Machine-learning estimates, not calculations

C2/m Sr2Ru3O10(10-1) on P4/nmm Bi2OS2(001) by ML-estimated r²SCAN+rVV10 (remark: this method failed a lab check: work of separation) => work of separation 0.85 J/m^2
P63/mmc TaS2(0001) on P-6m2 NbN(10-12) by ML-estimated r²SCAN+rVV10 => work of separation 2.65 J/m^2
C(100) (Fd3̄m) with a Fe₂B(001) (I4/mcm) overlayer by ML-estimated r²SCAN+rVV10 (remark: this method failed a lab check: work of separation) => work of separation 5.3 J/m^2
Na(110) (Im3̄m) with a Ti₂AlN(0001) (P6₃/mmc) overlayer by ML-estimated r²SCAN+rVV10 => work of separation 1.63 J/m^2
Fe₂B(001) (I4/mcm) with a MnAl(001) (P4/mmm) overlayer by ML-estimated r²SCAN+rVV10 => work of separation 4.59 J/m^2
YbPd(110) (Pm3̄m) with a CoSi₂(111) (Fm3̄m) overlayer by ML-estimated r²SCAN+rVV10 => work of separation 2.8 J/m^2
P4/nmm AcOCl(001) on P42/mnm MgF2(100) by ML-estimated r²SCAN+rVV10 => work of separation 0.46 J/m^2
Tl(0001) on GeO₂(0001) (quartz type) by ML-estimated r²SCAN+rVV10 (remark: this method failed a lab check: a work of adhesion's change between two substrates) => work of separation 0.47 J/m^2
TiO₂(100) (P4₂/mnm) with a PbClF(001) (P4/nmm) overlayer by ML-estimated r²SCAN+rVV10 => work of separation 0.25 J/m^2
TlI(001) (Cmcm) with an YPt₂(111) (Fd3̄m) overlayer by ML-estimated r²SCAN+rVV10 (remark: this method failed a lab check: work of separation) => work of separation 1.13 J/m^2
Nb₃Pt(100) (Pm3̄n) with a Ni₂B(211) (I4/mcm) overlayer by ML-estimated r²SCAN+rVV10 => work of separation 4.55 J/m^2
P42/mnm RuO2(101) on P-3m1 Mg3Sb2(01-11) by ML-estimated r²SCAN+rVV10 (remark: this method failed a lab check: work of separation) => work of separation 1.89 J/m^2
Ta₂C(101̄0) (P3̄m1) with an AlB₂(101̄2) (P6/mmm) overlayer by ML-estimated r²SCAN+rVV10 => work of separation 4.73 J/m^2
FeS₂(100) (Pa3̄) with a ZrO₂(100) (P4₂/nmc) overlayer by ML-estimated r²SCAN+rVV10 => work of separation 0.52 J/m^2
I4/mmm In(001) on P63/mmc Ti2GaC(10-10) by ML-estimated r²SCAN+rVV10 => work of separation 1.67 J/m^2
Cd(0001) on C49-structured HfSi₂(111) by ML-estimated r²SCAN+rVV10 (remark: this method has passed no lab check, and failed one on pairs that react) => work of separation 1.31 J/m^2
Cr₅B₃(101) (I4/mcm) with an AlB₂(101̄1) (P6/mmm) overlayer by ML-estimated r²SCAN+rVV10 => work of separation 4.64 J/m^2
Pt(111) (Fm3̄m) with a SrHg(100) (Pm3̄m) overlayer by ML-estimated r²SCAN+rVV10 => work of separation 3.27 J/m^2
CuGaTe₂(110) (I4̄2d) with a CuAu(001) (P4/mmm) overlayer by ML-estimated r²SCAN+rVV10 (remark: this method failed a lab check: work of separation) => work of separation 1.66 J/m^2
Hf₂Ge(211) (I4/mcm) with a Mo₂GaC(101̄2) (P6₃/mmc) overlayer by ML-estimated r²SCAN+rVV10 => work of separation 3.38 J/m^2
KAuO₂(010) (Pmmm) with a Cd(101̄1) (P6₃/mmc) overlayer by ML-estimated r²SCAN+rVV10 (remark: this method failed a lab check: work of separation) => work of separation 0.28 J/m^2
Pm-3m HoHg(100) on Pm-3m VTc(111) by ML-estimated r²SCAN+rVV10 => work of separation 3.79 J/m^2
CaWO₄(112) (I4₁/a) with a TiRe(111) (Pm3̄m) overlayer by ML-estimated r²SCAN+rVV10 (remark: this method failed a lab check: work of separation) => work of separation 1.76 J/m^2
P6/mmm YB2(10-10) on Fd-3m C(110) by ML-estimated r²SCAN+rVV10 (remark: this method failed a lab check: work of separation) => work of separation 5.29 J/m^2